Estimated by a model fitted to DFT

We ran surrogate HSE06 on the F_i-Na_i pair in α-Al2O3 [R-3c] and found that its complex binding energy with E_F at the conduction band's bottom is 0.26 eV.
We ran ML-estimated HSE06 on a complex of a Mg atom occupying a Hf site and a Na_i interstitial in monoclinic HfO2 and found that its energy lowering upon pairing, Mg_Hf(-2) + Na_i(+1) → Mg_Hf–Na_i(-1) is 1.23 eV.